Estimates for ideal, clean interfaces

At the ML-estimated r²SCAN+rVV10 level, CoGa3(111)/cubic CuI(111)B (remark: this method failed a lab check: work of separation) shows a work of separation of 0.7 J/m².